ML estimates for materials that may not exist:

With ML-r²SCAN, we obtain for NaAgBr2 (0001) in R-3m a surface energy of 0.19 J/m2.